# Machine-learning estimates for real and hypothetical materials (not calculations)

Calculations on an indium dopant on a cadmium site (In_Cd) in Li₂CdSiSe₃Te (Cm, No. 8) (at the defect's most favorable μ limit) with ML-r2SCAN+rVV10 with HSE06 band edges (remark: further charges may be stable) yield a formation energy with Fermi level in mid gap of 0.4 eV. With ML-r2SCAN with HSE06 band edges, we obtain for an oxygen vacancy defect (Vac_O) in BaMg₂O₃ (Immm, No. 71) (at the defect's most favorable μ limit) (remark: further charges may be stable) a formation energy with Fermi level in mid gap of -0.1 eV. With an ML model of the study of a defect (r2SCAN, against HSE06's band edges), we obtain for Cl on S's site in MgBe2S3 (Cc) (remark: further charges may be stable) a defect's formation energy in mid-gap, under the growth that favours it of 0.2 eV. Calculations on Cl on O's site in CaSc2O4 (Pnma) (in the growth that favours it most) with ML-r2SCAN with HSE06 band edges (remark: further charges may be stable) yield a formation energy with Fermi level in mid gap of 0.8 eV. With ML-r2SCAN with HSE06 band edges, we obtain for a gallium vacancy defect (Vac_Ga) in ZnScGaS₄ (I-4, No. 82) (at the defect's most favorable μ limit) (remark: further charges may be stable) a formation energy with Fermi level in mid gap of 2.4 eV. Calculations on a manganese vacancy defect (Vac_Mn) in Mg₅MnSe₆ (C2/m, No. 12) (at the defect's most favorable μ limit) with ML-r2SCAN+rVV10 with HSE06 band edges (remark: further charges may be stable) yield a formation energy with Fermi level in mid gap of -0.3 eV. With ML-r2SCAN with HSE06 band edges, we obtain for a phosphorus vacancy defect (Vac_P) in CaPt₄P₆ (R-3, No. 148) (at the defect's most favorable μ limit) (remark: further charges may be stable) a formation energy with Fermi level in mid gap of 2.4 eV. With ML-r2SCAN with HSE06 band edges, we obtain for Mg on Y's site in Y2Si2O7 (C2/m) (in the growth that favours it most) (remark: further charges may be stable) a formation energy with Fermi level in mid gap of 0.2 eV. With an ML model of the study of a defect (r2SCAN+rVV10, against HSE06's band edges), we obtain for a chlorine dopant on a fluorine site (Cl_F) in BaAu₂F₁₂ (P1, No. 1) (remark: further charges may be stable) a defect's formation energy in mid-gap, under the growth that favours it of 1.5 eV. With ML-r2SCAN+rVV10 with HSE06 band edges, we obtain for a phosphorus dopant on a sulfur site (P_S) in Ag₃NbS₄ (P-43m, No. 215) (at the defect's most favorable μ limit) (remark: further charges may be stable) a formation energy with Fermi level in mid gap of 2.3 eV. Calculations on antisite tellurium on the zinc sublattice (Te_Zn) in CaZn₃Te₄ (P-43m, No. 215) (at the defect's most favorable μ limit) with ML-r2SCAN+rVV10 with HSE06 band edges (remark: further charges may be stable) yield a formation energy with Fermi level in mid gap of 1.4 eV. With ML-r2SCAN+rVV10 with HSE06 band edges, we obtain for a cobalt dopant on a cadmium site (Co_Cd) in ordered CdSe₀.₅S₀.₅ (P3m1, No. 156) (at the defect's most favorable μ limit) (remark: further charges may be stable) a formation energy with Fermi level in mid gap of 0.2 eV. With an ML model of the study of a defect (r2SCAN, against HSE06's band edges), we obtain for antisite aluminum on the silicon sublattice (Al_Si) in Mg₃In₈Al₆Si₆O₃₅F₂ (C2, No. 5) (remark: further charges may be stable) a defect's formation energy in mid-gap, under the growth that favours it of 1.2 eV. Calculations on antisite oxygen on the selenium sublattice (O_Se) in Ba₆Sr₄Bi₁₀Se₉S₆O₁₀ (P2₁/m, No. 11) (at the defect's most favorable μ limit) with ML-r2SCAN with HSE06 band edges (remark: further charges may be stable) yield a formation energy with Fermi level in mid gap of 0.8 eV. Calculations on a bismuth dopant on a lithium site (Bi_Li) in NaLiLa₂Si₄As₈ (I-4, No. 82) with an ML model of the study of a defect (r2SCAN, against HSE06's band edges) (remark: further charges may be stable) yield a defect's formation energy in mid-gap, under the growth that favours it of 1.0 eV. With ML-r2SCAN+rVV10 with HSE06 band edges, we obtain for interstitial Rh in Rh2Sn3S3 (R-3) (in the growth that favours it most) (remark: further charges may be stable) a formation energy with Fermi level in mid gap of 2.4 eV.